Na (100) [Im3̄m]/WSe₂ (0001) [P6₃/mmc]
functional: ML-r2SCAN+rVV10
remark: this method failed a lab check
work of separation per unit area: 0.49 J/m²

RbLaSn(CN2)4 in I-4
functional: ML-DFT-r2SCAN
average electron effective mass: 1.14 m_e

Sb₂Te₂O₇H₂ homobilayer
functional: ML-r2SCAN+rVV10
remark: this method failed a lab check
separation energy per unit area: 0.380 J/m²

Hf in P6₃/mmc, dilute Y dopant
functional: ML-DFT-r2SCAN
solution energy relative to the elemental solute: 0.64 eV

Cs₂Cu₂Se₃S in P4/mcc
functional: ML-r2SCAN+rVV10
rigidity modulus: 9.4 GPa

PdGe on CdZnTe2(110)
functional: ML-DFT-r2SCAN
interfacial energy per unit area (γ_int): 0.80 J/m²

LaYSe₃ in Cmcm
functional: ML-DFT-r2SCAN
r2SCAN electronic dielectric constant: 7.53

SiCO3 in R-3c, O vacancy
functional: ML-r2SCAN with HSE06 band edges
remark: further charges may be stable
ε(−/0) − Ev: 4.96 eV